Provenance: each value below was estimated by a machine-learned model emulating the named method, and none was calculated or measured. Some random noise has been added.

What does ML-estimated DFT-HSE06 give for the pairing energy (neutral pair from neutral constituents, > 0 is attractive) of an Ag interstitial defect complexed with a Zn interstitial defect in CuAu-I ordered InGaAs2 (an ordered alloy)? 0.4 eV.
[ML-estimated DFT-HSE06] The complex binding energy (neutral pair from neutral constituents, > 0 is attractive) for a Ca atom occupying a Si lattice site neighboring an Au atom occupying a Si lattice site in 3C-silicon carbide (F-43m) is 0.7 eV.
Checked the ML-estimated DFT-HSE06 E_bind (neutral pair from neutral constituents, energy cost of separating the pair) for the bismuth–cobalt complex (Bi_{O}–Co_{i}) in disilicon dinitride oxide (#36) and got 4.2 eV.
In ML-estimated DFT-HSE06, the binding energy (neutral defects, energy cost of separating the pair) associated with a Ni–H defect pair (Ni_i–H_N) in h-BN (No. 194) is 5.7 eV.
Question: For a pair made of a nitrogen substitutional on oxygen and a zinc substitutional on gallium (NO–ZnGa) in beta-gallium sesquioxide (#12), what is the binding energy (positive if they attract) (between neutral defects) in ML-estimated DFT-HSE06? Answer: 0.8 eV.
For hydrogen on the Se sublattice and the silicon-on-Se substitution side by side in single-layer molybdenum diselenide, ML-estimated DFT-HSE06 gives the pair stabilization energy (energy saved by combining two neutral defects into a neutral complex) as 0.8 eV.
Next is Br on As's site next to interstitial Na in cubic BAs (F-43m), where ML-estimated DFT-HSE06 puts the binding energy (positive if they attract) (between neutral defects) at about 1.0 eV.
Our ML-estimated DFT-HSE06 estimate of the binding energy for neutral pair from neutral constituents (isolated defects minus complex) for Ba on Cu's site next to interstitial vanadium in Cu2O (Pn-3m) is 1.6 eV.
At the ML-estimated DFT-HSE06 level, the binding energy (neutral defects, > 0 is attractive) for a Co<sub>i</sub>-Co<sub>Mo</sub> pair in molybdenite (molybdenum(IV) sulfide) (P6<sub>3</sub>/mmc) is 1.4 eV.
At the ML-estimated DFT-HSE06 level, the binding energy E_b (energy released on pairing) for neutral pair from neutral constituents for Sb on O's site next to Te on O's site in rutile GeO2 (P42/mnm) is 0.4 eV.
With ML-estimated DFT-HSE06, the pairing energy for neutral defects (positive = bound) for the Si–Ta complex (Si_O–Ta_i) in bixbyite In2O3 is about 2.07 eV.
